# ML estimates for known or invented materials (not simulated directly)

With ML-r2SCAN+rVV10, we obtain for glassy Si₂₈B₈.₃Y₃.₂O₃₅.₁N₂₅.₄ (remark: a learned potential made the glass) a mass density (ρ) of 2.75 g/cm³.

Calculations on FeGa₂Pd₆ [No. 69] with ML-r2SCAN meta-GGA yield a ħω_p of 5.05 eV.

With ML-r2SCAN meta-GGA, we obtain for the a-Al₂O₃–Ta₃W interface, with 2 interfacial O atoms per nm² (remark: a learned potential made the glass) an unrelaxed interfacial separation energy per unit area of 2.71 J/m^2.

With ML-r2SCAN+D3, we obtain for glassy antimony-tellurium-sulfur (38 at.% Sb, 9 at.% Te and 53 at.% S) (remark: a learned potential made the glass) an estimated band gap Eg excluding band-tail states of 1.54 eV.

With ML-DFT (PBEsol), we obtain for TiZrGe₂O₈ [No. 82] a ΔHf of -2.52 eV atom⁻¹.

Calculations on glassy Zr₂₁.₉La₁₉.₄O₃₀.₅N₂₈.₂ with ML-r2SCAN meta-GGA (remark: a learned potential made the glass) yield an ε(0) of 28.0.

Calculations on Pm-3m ScF3(110) on P-3m1 SrZn2As2(0001) with ML-r2SCAN+rVV10 with HSE06 band edges yield a valence band offset ΔEv (positive if lower in the substrate) of -6.56 eV.

With ML-r2SCAN+rVV10, we obtain for the cubic ZnS(110)/SiS₂(010) interface, lattice match 4 (remark: this method failed a lab check) a separation work of 0.20 J/m^2.

With an ML model of a learned potential, we obtain for glassy germanium-silicon-selenium-sulfur (28 at.% Ge, 21 at.% Si, 34 at.% Se and 17 at.% S) a mass density (ρ) of 3.40 g/cm³.

Calculations on CdMgSn₂As₄ [No. 82] with ML-r2SCAN meta-GGA yield a static dielectric constant κ of 14.5.

With ML-r2SCAN meta-GGA, we obtain for YBO₃ [No. 62] a static dielectric constant κ of 11.6.

Calculations on the (100) facet of C₃H₄F₃NO [No. 14] (from the bulk band edges) with ML-HSE06 hybrid DFT yield an IP of 7.66 eV.

Calculations on the a-HfO₂–largely disordered Zn₃Ag interface with ML-r2SCAN meta-GGA (remark: a learned potential made the glass; this method failed a lab check) yield an effective work function (EWF) of 3.94 eV.

With ML-r2SCAN meta-GGA, we obtain for the (010) facet of NiRh₃As₂ [No. 72] a surface energy γ of 1.42 J/m^2.

Calculations on NaReO4 [I41/a] with ML-r2SCANh yield a static dielectric constant κ of 6.7.

With ML-r2SCAN meta-GGA, we obtain for Be2SeS [I-42d] a static dielectric constant κ of 7.4.

With ML-r2SCAN+rVV10, we obtain for Mg₂MnGaS₅ [No. 36] an estimated band gap of 0.03 eV.

With ML-r2SCAN meta-GGA, we obtain for the (111) facet of Ca₈Fe₄Ti₄GeAs₃N₁₂ [No. 99] a surface energy γ of 1.20 J/m^2.

Calculations on NaTl₂VCl₆ [No. 12] with ML-r2SCAN+U+rVV10 yield an estimated band gap of 1.50 eV.

With ML-r2SCAN meta-GGA, we obtain for Ca₂LaMoO₅N [No. 15] an estimated band gap of 2.84 eV.

With ML-r2SCAN+rVV10 with HSE06 band edges, we obtain for Ho(101̄1)/InGaAs₂(100) [zincblende (110)] (remark: this method failed a lab check; 4f levels left out) a barrier height ΦBn of -0.03 eV.

With ML-r2SCAN+rVV10, we obtain for glassy Mg/Al-doped SiO₂ (17 cation % Mg and 5 cation % Al) (remark: a learned potential made the glass) a mass density (ρ) of 2.39 g/cm³.

With ML-r2SCAN+D3, we obtain for glassy germanium-antimony-selenium (11 at.% Ge, 11 at.% Sb and 78 at.% Se) (remark: a learned potential made the glass) an E_form of -0.07 eV atom⁻¹.

Calculations on NbNi₃Al₂ [No. 123] with ML-r2SCAN meta-GGA yield a ΔHf of -0.52 eV atom⁻¹.

Calculations on Si0.8125Ge0.1875/Si0.875Ge0.125 on Si(001) with ML-HSE06 with spin–orbit coupling (remark: this method failed a lab check) yield a valence band offset ΔEv (positive if lower in the second layer) of 0.07 eV.

Calculations on Hf₄CuSi₄ on top of 3C-SiC(110) with ML-r2SCAN meta-GGA yield an areal energy density of the interface of 2.17 J/m^2.

With ML-r2SCAN meta-GGA, we obtain for Tm₃BO₆ [No. 36] a conduction-band effective mass of 1.21 m₀.

Calculations on Ce₉Sc₂Al₂Cd₁₅ [No. 4] with ML-r2SCAN meta-GGA yield a bulk elastic modulus of 54 GPa.

With ML-r2SCAN meta-GGA, we obtain for the (110) facet of Sc₃ZrB [No. 221] a surface energy γ of 1.45 J/m^2.

With ML-r2SCAN meta-GGA, we obtain for the (103) facet of SnGeTe [No. 139] a work function Φ of 4.44 eV.

With an ML model of a dielectric-dependent hybrid with spin–orbit coupling, we obtain for the NaSbO₃/BiGa₀.₂₅Al₀.₇₅O₃ heterojunction, strained to NdGaO₃ (001) (remark: this method failed a lab check) a valence band offset ΔEv (positive if lower in the second layer) of -1.62 eV.

Calculations on the a-SiO₂–crystalline HfWC₂ interface with ML-r2SCAN meta-GGA (remark: a learned potential made the glass; this method failed a lab check) yield an effective work function (EWF) of 3.88 eV.